- ZrO2-terminated BaZrO₃ (001)/Ir (111) interface: ML-r2SCAN+rVV10 with HSE06 band edges Schottky barrier to the conduction band 2.3 eV
- Rh(001) on La2SiO5(−101) (X1 oxyorthosilicate structure): ML-r2SCAN+rVV10 with HSE06 band edges Schottky barrier to the conduction band 3.2 eV
- CaWO₄ (001)/Sb (0001) interface: ML-r2SCAN+rVV10 with HSE06 band edges Schottky barrier to the conduction band 1.4 eV
- BaO-terminated BaZrO₃ (001)/Sb (0001) interface: ML-r2SCAN+rVV10 with HSE06 band edges Schottky barrier to the conduction band 3.1 eV
- rutile-type GeO₂ (100)/Au (001) interface: ML-r2SCAN+rVV10 with HSE06 band edges Schottky barrier to the conduction band -0.2 eV
- KCl (001)/Ir (001) interface: ML-r2SCAN+rVV10 with HSE06 band edges Schottky barrier to the conduction band 3.2 eV
- CaTiO₃ (100)/Ru (0001) interface: ML-r2SCAN+rVV10 with HSE06 band edges Schottky barrier to the conduction band 0.3 eV
- MgF₂ (110)/Ir (111) interface: ML-r2SCAN+rVV10 with HSE06 band edges Schottky barrier to the conduction band 3.6 eV
- Al(111) on SrHfO3(001) (orthorhombic perovskite structure): ML-r2SCAN+rVV10 with HSE06 band edges Schottky barrier to the conduction band 1.4 eV
- MgSiN₂ (100)/Ag (111) interface: ML-r2SCAN+rVV10 with HSE06 band edges Schottky barrier to the conduction band 3.4 eV
- Cd(0001) on Zr-ended SrZrO3(010) (orthorhombic perovskite structure): ML-r2SCAN+rVV10 with HSE06 band edges Schottky barrier to the conduction band 1.8 eV
- KTaO₃ (110)/Cu (111) interface: ML-r2SCAN+rVV10 with HSE06 band edges Schottky barrier to the conduction band -0.4 eV
- Fe(110) on YOF(0001) (rhombohedral oxyfluoride structure): ML-r2SCAN+rVV10 with HSE06 band edges Schottky barrier to the conduction band 2.7 eV
- Re(0001) on CaWO4(112) (scheelite structure): ML-r2SCAN+rVV10 with HSE06 band edges Schottky barrier to the conduction band 1.4 eV
- SrSnO₃ (001)/NiAl (110) interface: ML-r2SCAN+rVV10 with HSE06 band edges Schottky barrier to the conduction band 0.1 eV
- NaTaO₃ (010)/CuPd (110) interface: ML-r2SCAN+rVV10 with HSE06 band edges Schottky barrier to the conduction band 0.8 eV
- Nb(110) on CuAlO2(01−12) (delafossite structure): ML-r2SCAN+rVV10 with HSE06 band edges Schottky barrier to the conduction band 1.7 eV
- Fe(110) on YAlO3(001) (orthorhombic perovskite structure): ML-r2SCAN+rVV10 with HSE06 band edges Schottky barrier to the conduction band 3.2 eV
- Li₂O (110)/Tl (0001) interface: ML-r2SCAN+rVV10 with HSE06 band edges Schottky barrier to the conduction band 3.5 eV
- CuPd(110) on LaAlO3(11−20) (rhombohedral perovskite structure): ML-r2SCAN+rVV10 with HSE06 band edges Schottky barrier to the conduction band 2.0 eV
- TeO₂ (100)/Au (001) interface: ML-r2SCAN+rVV10 with HSE06 band edges Schottky barrier to the conduction band 2.1 eV
- CuZn(110) on TiO2(001) (anatase structure): ML-r2SCAN+rVV10 with HSE06 band edges Schottky barrier to the conduction band 0.2 eV
- Li₂SiO₃ (100)/Cu (001) interface: ML-r2SCAN+rVV10 with HSE06 band edges Schottky barrier to the conduction band 3.2 eV
- CuAlO₂ (011̄2)/NiAl (110) interface: ML-r2SCAN+rVV10 with HSE06 band edges Schottky barrier to the conduction band 1.7 eV